Predictions of a model fitted to DFT for possibly hypothetical materials (not calculations)

We ran ML-r²SCAN+rVV10 with HSE06 band edges on the Cu(110)–single-layer MoS2 interface (remark: this method failed a lab check) and found that its Schottky barrier height for electrons is 0.49 eV.